Surrogate-model predictions

At the estimated r2SCAN+rVV10 level, R-3m KPrTe2(0001) on R-3m LiRhO2(0001) shows a separation work of 0.9 J m-2.
At the estimated r2SCAN+rVV10 level, Ta₃B₂(111) grown on Zr₂Ni(110) shows a separation work of 4.69 J m-2.
According to estimated r2SCAN+rVV10, Fd-3m YNi2(111) on P63/mmc Al5C3N(0001) (remark: this method failed a lab check: work of separation) has a separation work of 2.1 J m-2.
According to estimated r2SCAN+rVV10, Hf₃Ge₂(110) grown on CoSi₂(111) has a separation work of 3.62 J m-2.
According to estimated r2SCAN+rVV10, CuAl₂(110) grown on PdTe(0001) has a separation work of 2.87 J m-2.
According to estimated r2SCAN+rVV10, VP(101̄0) grown on AgGaTe₂(103) (remark: this method failed a lab check: work of separation) has a separation work of 0.91 J m-2.
At the estimated r2SCAN+rVV10 level, GdSb(100) grown on Cs₂P₃(111) (remark: this method failed a lab check: work of separation) shows a separation work of 0.57 J m-2.
At the estimated r2SCAN+rVV10 level, ZrSiSe(001) grown on In(001) shows a separation work of 0.49 J m-2.
At the estimated r2SCAN+rVV10 level, Se(101̄0) grown on MgGeO₃(110) shows a separation work of 0.34 J m-2.
According to estimated r2SCAN+rVV10, P4132 Ta3Al2C(110) on Pm-3m FeCo(110) has a separation work of 3.86 J m-2.
At the estimated r2SCAN+rVV10 level, R3m InSe(0001) on F-43m CdS(110) shows a separation work of 0.22 J m-2.
At the estimated r2SCAN+rVV10 level, Os(0001) on top of YSi(111) (remark: this method has passed no lab check, and failed one on pairs that react) shows an ideal work of separation (W_sep) of 3.68 J m-2.
According to estimated r2SCAN+rVV10, Ni₃Ge(100) grown on NbAs(103) has a separation work of 3.82 J m-2.
At the estimated r2SCAN+rVV10 level, Li(110) on top of Al-terminated Ti₂AlN(0001) (remark: this method has passed no lab check, and failed one on pairs that react) shows an ideal work of separation (W_sep) of 1.82 J m-2.
According to estimated r2SCAN+rVV10, CrB₄(100) grown on TaIr₃(100) has a separation work of 5.94 J m-2.
According to estimated r2SCAN+rVV10, La(001) on top of NaTaO₃(120) (remark: this method failed a lab check: a work of adhesion's change between two substrates) has an ideal work of separation (W_sep) of 1.47 J m-2.